Machine-learning estimates, not calculations

surrogate r2SCAN+rVV10 run on delafossite PtCoO2 (0001) with a tetragonal Ta5Si3 (101) overlayer finished: work of separation = 6.52 J/m²
surrogate r2SCAN+rVV10 run on β′-NbRu (110) with a cubic ScAl3 (100) overlayer finished: work of separation = 4.01 J/m²